# Estimates from a network trained on simulations for real and hypothetical materials (not first-principles results)

Within ML-r2SCAN+U, BaPdAlF7 [P21, monoclinic] is found to have an average electron effective mass of 31 m0.
Ba9H16O4 [P-1] was studied in ML-r2SCAN+rVV10, where its average electron effective mass equals 1.78 m0.
The (22-41) face of Hf3S [P6/mmm, hexagonal] was studied in ML-DFT-PBEsol, where its E_vac − EF equals 3.79 eV.
Ga(010) on WO3(001) (monoclinic tungsten trioxide structure) was studied in ML-r2SCAN+rVV10 (remark: this method failed a lab check), where its interface separation energy equals 0.84 J/m^2.